CdMgGe$_2$As$_4$ (I$\bar{4}$, #82), Mg-site Al; ML-r²SCAN+rVV10 with HSE06 band edges (remark: further charges may be stable); E$_{CBM}$ - E(1+/0): 0.01 eV
Dy$_2$Ca$_3$P$_4$ (C2/c, #15), Dy antisite on the P site; ML-DD-RSH-CAM (remark: further charges may be stable; 4f levels left out); E$_{CBM}$ - E(1+/0): 0.35 eV
Bi$_4$Te$_5$Se (Cm, #8), interstitial H; ML-DD-RSH-CAM (remark: further charges may be stable); E$_{CBM}$ - E(1+/0): 0.00 eV
CaF2 (Fm-3m), S on F's site; ML-DD-RSH-CAM (remark: further charges may be stable); E$_{CBM}$ - E(1+/0): 6.30 eV
CdCuAgSiSe$_4$ (I$\bar{4}$, #82), Se-site F; ML-DD-RSH-CAM (remark: further charges may be stable); E$_{CBM}$ - E(1+/0): 0.09 eV
fischesserite AuAg$_3$Se$_2$, Ag-site Sr; ML-r²SCAN with HSE06 band edges (remark: further charges may be stable); E$_{CBM}$ - E(1+/0): 0.02 eV
Li3PO4 (Pmn21), Cl on O's site; ML-r²SCAN with HSE06 band edges (remark: further charges may be stable); E$_{CBM}$ - E(1+/0): 2.78 eV
Pd$_3$Rb$_2$O$_4$ (Fddd, #70), Pd vacancy defect; ML-r²SCAN+rVV10 with HSE06 band edges (remark: further charges may be stable); E$_{CBM}$ - E(1+/0): 2.31 eV
Cu$_3$La$_3$As$_2$S$_{10}$ (Pnma, #62), S-site N; ML-r²SCAN with HSE06 band edges (remark: further charges may be stable); E$_{CBM}$ - E(1+/0): 1.83 eV
Sn$_3$In$_4$O$_{12}$ (P1, #1), O-site N; ML-hybrid DFT (HSE06) (remark: further charges may be stable); E$_{CBM}$ - E(1+/0): 1.48 eV
BaSr2O3 (Immm), N on O's site; ML-r²SCAN with HSE06 band edges (remark: further charges may be stable); E$_{CBM}$ - E(1+/0): 3.04 eV
SnZnKAgSe$_4$ (I$\bar{4}$, #82), Zn antisite on the K site; ML-hybrid DFT (HSE06) (remark: further charges may be stable); E$_{CBM}$ - E(1+/0): 0.42 eV
trisodium oxybromide antiperovskite, O-site Cl; ML-hybrid DFT (HSE06) (remark: further charges may be stable); E$_{CBM}$ - E(1+/0): 0.06 eV
GaInZn$_3$O$_6$ (R3m, #160), Zn-site Nd; ML-r²SCAN with HSE06 band edges (remark: further charges may be stable; 4f levels left out); E$_{CBM}$ - E(1+/0): 0.03 eV
Al$_2$CaSiN$_4$ (I$\bar{4}$2m, #121), N-site C; ML-r²SCAN with HSE06 band edges (remark: further charges may be stable); E$_{CBM}$ - E(1+/0): 3.46 eV
InCd$_2$AgSe$_4$ (Cm, #8), In-site Sn; ML-DD-RSH-CAM (remark: further charges may be stable); E$_{CBM}$ - E(1+/0): 0.05 eV